Surrogate-model predictions

Compound; Method; Remark; Result
ZrH₂(112)/Si(100); estimated r2SCAN+rVV10; this method failed a lab check: work of separation; separation work 2 J m⁻²
Sr(111) in contact with SiO₂(110) (rutile structure); estimated r2SCAN+rVV10; this method failed a lab check: a work of adhesion's change between two substrates; ideal work of separation (W_sep) 1.22 J m⁻²
cubic TaN(100)/SrMg₂As₂(0001); estimated r2SCAN+rVV10; this method failed a lab check: work of separation; separation work 1.22 J m⁻²
Li(111)/NbIr(101); estimated r2SCAN+rVV10; -; separation work 2.19 J m⁻²
Hf₃Si₂(100)/AgInSe₂(110); estimated r2SCAN+rVV10; this method failed a lab check: work of separation; separation work 2.38 J m⁻²
Pnma TiSi(001) on P21/c Ba2TiO4(001); estimated r2SCAN+rVV10; this method failed a lab check: work of separation; separation work 1.09 J m⁻²
WB(112)/Ni₃P(110); estimated r2SCAN+rVV10; -; separation work 3.39 J m⁻²
LaZn₅(0001)/Sr₃V₂O₈(0001); estimated r2SCAN+rVV10; this method failed a lab check: work of separation; separation work 1.02 J m⁻²
tetragonal MoO₂(100)/Ta₅Ge₃(101); estimated r2SCAN+rVV10; -; separation work 3.14 J m⁻²
NbP(101)/Ca₃GeO(110); estimated r2SCAN+rVV10; this method failed a lab check: work of separation; separation work 2.2 J m⁻²
Sr(001) in contact with CaTiO₃(001) (orthorhombic perovskite type); estimated r2SCAN+rVV10; this method failed a lab check: a work of adhesion's change between two substrates; ideal work of separation (W_sep) 1.03 J m⁻²
Al(111)/BaPbO₃(110); estimated r2SCAN+rVV10; this method failed a lab check: work of separation; separation work 3.48 J m⁻²
V(110) in contact with LaB₆(111) (calcium hexaboride type); estimated r2SCAN+rVV10; this method has passed no lab check, and failed one on pairs that react; ideal work of separation (W_sep) 3.64 J m⁻²
V(110)/Pd(111); estimated r2SCAN+rVV10; -; separation work 5.88 J m⁻²
Er(10-10)/RbI(100); estimated r2SCAN+rVV10; this method failed a lab check: work of separation; separation work 0.39 J m⁻²
Sb₂Se₃(100)/Cu₂S(100); estimated r2SCAN+rVV10; -; separation work 0.5 J m⁻²
Fd-3m LuIr2(111) on Pnma YAlO3(110); estimated r2SCAN+rVV10; this method failed a lab check: work of separation; separation work 2.27 J m⁻²
Nb₂GaC(10-10)/NiB(010); estimated r2SCAN+rVV10; -; separation work 2.22 J m⁻²
HfN(100)/ZrTe(10-10); estimated r2SCAN+rVV10; -; separation work 1.19 J m⁻²
ThNi₂(10-11)/SrO(100); estimated r2SCAN+rVV10; this method failed a lab check: work of separation; separation work 0.98 J m⁻²
CoGe(100)/CaO₂H₂(0001); estimated r2SCAN+rVV10; this method failed a lab check: work of separation; separation work 0.41 J m⁻²
ScAl₃C₃(0001)/CaIn₂P₂(0001); estimated r2SCAN+rVV10; -; separation work 1.44 J m⁻²
LaOF(101)/Ca₃SnO(110); estimated r2SCAN+rVV10; -; separation work 0.58 J m⁻²
ThRh₃(111)/MoC(10-10); estimated r2SCAN+rVV10; -; separation work 4.3 J m⁻²
InSb(110)/YNiSb(110); estimated r2SCAN+rVV10; -; separation work 1.79 J m⁻²
Na₃As(0001)/SrCaSi(100); estimated r2SCAN+rVV10; -; separation work 0.98 J m⁻²
V₅Si₃(110)/Ta₂N(0001); estimated r2SCAN+rVV10; -; separation work 5.15 J m⁻²
ZrW₂(111)/GaPO₄(10-10); estimated r2SCAN+rVV10; this method failed a lab check: work of separation; separation work 2.28 J m⁻²
Fe₄N(111)/V(110); estimated r2SCAN+rVV10; -; separation work 5.61 J m⁻²
Ti₃SiC₂(0001)/CoSn(0001); estimated r2SCAN+rVV10; -; separation work 4.66 J m⁻²
PtS₂(0001)/CdTe(111)B; estimated r2SCAN+rVV10; -; separation work 0.3 J m⁻²
MoSi₂(101)/Cr(100); estimated r2SCAN+rVV10; -; separation work 3.63 J m⁻²